The ML-estimated out-of-plane lattice constant associated with NdCu1.28Al0.72 [#194] is 6.53 ångströms. The ML-estimated out-of-plane lattice constant associated with Cs2RbZnF6 [#166] is 16.50 ångströms.